C20H8FeP6S8 in P-1 / ML-r²SCAN+rVV10 / magnetization 0.036 T
CTiMo2 in Fm-3m / ML-DFT (r2SCAN) / estimated band gap including spin-orbit coupling 0.00 eV
tungsten digermanide deposited on β-Ga<sub>2</sub>O<sub>3</sub>(001) / ML-r²SCAN with HSE06 band edges (remark: this method failed a lab check) / p-type SBH 3.34 eV
CaCo<sub>2</sub>C in P6<sub>2</sub>22, No. 180 / ML-DFT (r2SCAN) / stiffness matrix element C<sub>44</sub> 41.9 GPa
MgTe in P6<sub>3</sub>/mmc, No. 194, Te-site F / ML-r²SCAN+rVV10 with HSE06 band edges (remark: further charges may be stable) / trap depth E<sub>c</sub> − E<sub>t</sub> (+1/0) 0.00 eV
Mo9O22 in P21 / ML-r²SCAN+U / ΔE to next VB (same spin) 0.008 eV
CuAg<sub>2</sub>Au<sub>3</sub> in P4/mmm, No. 123 / ML-DFT (r2SCAN) / stiffness matrix element C<sub>33</sub> 150 GPa
C<sub>10</sub>H<sub>8</sub>F<sub>2</sub>MnN<sub>2</sub> in Pban, No. 50 / ML-r²SCAN+rVV10 and HSE06 / highest polar longitudinal optical phonon frequency 3261 1/cm
Cd<sub>2</sub>ScNbO<sub>6</sub> in R3, No. 146, 300 K / ML-DFT (r2SCAN) / frequency below which phonons contribute 90% of κ<sub>L</sub> 173 1/cm
La2V3Ge4 in P21/c / ML-DFT (r2SCAN) / shear sound velocity 3.11 km s⁻¹
NiBiO4 in Cmmm / ML-r²SCAN+U / magnetization 0.170 T
Au<sub>2</sub>MnGe in Pmma, No. 51 / ML-DFT (r2SCAN) / negative ratio of transverse to axial strain 0.399
SbGaO<sub>3</sub> in P4/mbm, No. 127 / ML-DFT (r2SCAN) / valence-band hole effective mass within the ab plane 1.25 mₑ
AlNbO3 in Cm, (010) surface / ML-DFT (r2SCAN) / isotropic surface stress f (tensile positive) 0.25 N/m
TaVO<sub>5</sub> in P4/nmm, No. 129 / ML-r²SCAN shifted to the HSE06 gap / real part of the refractive index for E ∥ c at 589 nm 2.21
Sr2SiVO6 in Fm-3m / ML-DFT (r2SCAN) / ionic permittivity 30.5
Rb<sub>2</sub>LiInP<sub>2</sub> in Ibam, No. 72 / ML-r²SCAN+rVV10 shifted to the HSE06 gap / long-wavelength index of refraction 2.56
Mg<sub>2</sub>PtAu in P2<sub>1</sub>/m, No. 11 / ML-DFT (r2SCAN) / electrical resistivity times electron MFP 13.0 ×10⁻¹⁶ Ω m²
TlTiUTe3 in Cmcm / ML-r²SCAN+rVV10 / density of states at the Fermi energy 0.324 per eV per atom
Sn<sub>3</sub>Ge<sub>2</sub>PbF<sub>12</sub> in P4<sub>2</sub>/mnm, No. 136 / ML-r²SCAN+U / stiffness matrix element C<sub>12</sub> 34 GPa
scandium trialuminide (111) on niobium nitride (110) / ML-r²SCAN+rVV10 (remark: this method failed a lab check) / wetting angle 21 °
Mg4Cd3HgSe2O6 in P21/c / ML-DFT (r2SCAN) / atomic volume 15.9 Å3/atom
Ti<sub>2</sub>Nb<sub>4</sub>Ge<sub>3</sub>C<sub>3</sub> in C2/c, No. 15 / ML-DFT (r2SCAN) / worst-axis ρ<sub>0λ</sub> 20.1 ×10⁻¹⁶ Ω m²
NaNiAl<sub>2</sub> in Cmcm, No. 63 / ML-DFT (r2SCAN) / total magnetic moment per atom 0.000 μB/atom
BeAlAsTe in Pmn2<sub>1</sub>, No. 31 / ML-r²SCAN shifted to the HSE06 gap + SOC / zero-frequency electronic birefringence Δn(0) 0.033
Ta3ReSe8Br24 in P-1 / ML-r²SCAN + SOC / valence-band spin-splitting coefficient α 0.0000 eV Å
V14AlSn in P4/mmm / ML-DFT (r2SCAN) / best-axis ρλ 11.1 ×10⁻¹⁶ Ω m²
SnMo<sub>3</sub>(PO<sub>4</sub>)<sub>6</sub> in P1, No. 1 / ML-r²SCAN+U / shear sound velocity 3.36 km s⁻¹
Y<sub>4</sub>Na<sub>2</sub>N in Fd-3m, No. 227 / ML-DFT (r2SCAN) / spectral reflectance R(λ) at 650 nm 50.4 %
Ba<sub>5</sub>Te<sub>4</sub>S in Immm, No. 71 / ML-r²SCAN+rVV10 / stiffness matrix element C<sub>12</sub> 15 GPa
Mg<sub>3</sub>TcH<sub>7</sub> in P6<sub>3</sub>/mmc, No. 194 / ML-DFT (r2SCAN) / energy offset between the first and second valence bands 0.002 eV
K<sub>2</sub>Sc<sub>9</sub>Te<sub>8</sub>PS<sub>2</sub> in R3m, No. 160 / ML-r²SCAN+rVV10 / worst-axis ρ<sub>0λ</sub> 321 ×10⁻¹⁶ Ω m²